Predictions of a model fitted to DFT for materials that may not exist (not calculations)

ML-r2SCAN+rVV10 gives Ag(110) (Fm3̄m)/Lu₂SiO₅(111̄) (C2/c) (remark: this method failed a lab check) an interface separation energy of 0.9 J/m2.
ML-r2SCAN, quasi-harmonic to first order predicts that HfCrAs2 (P-3m1) has a mean linear thermal expansion coefficient at room temperature from r2SCAN of 10 ×10⁻⁶ K⁻¹.
ML-HSE06 predicts that monoclinic Cu₃P₂O₈(010) surface (P2₁/c, no. 14) (from the bulk band edges) has an ionization potential of 8.3 eV.
ML-r2SCAN and r2SCAN+rVV10 gives orthorhombic ordered CaTe₀.₈Se₀.₂ (Immm, no. 71) a static dielectric constant of 12.